Compound, Symmetry, System, Method, Constant-volume heat capacity [MJ/(m³ K)]
Ca2 La1 Nb1 O6, "Pc, #7", at 300 K, ML-r2SCAN, 2.46
Al1 K2 Li1 P2, "Ibam, #72", at 300 K, ML-r2SCAN, 1.63
Al1 As8 Sc7, "F4̄3m, #216", at 300 K, ML-r2SCAN, 1.69
As4 Ge1 Hg2 Si1, "C2, #5", at 300 K, ML-r2SCAN, 1.57